Estimates from a network trained on simulations for possibly hypothetical materials (not simulated directly).

crystal	symmetry	system	method	vacuum work function [eV]
monoclinic Ge3Se4	C2/m	(20-1) surface plane	ML-r²SCAN	5.0
orthorhombic As2BeSn2	Pmmn	(100) surface plane	ML-r2SCAN+rVV10	4.6
orthorhombic Ga2W	Cccm	(131) surface plane	ML-r²SCAN	4.5
tetragonal N4TiZr3	I4/mmm	(100) surface plane	ML-GGA-PBEsol	2.3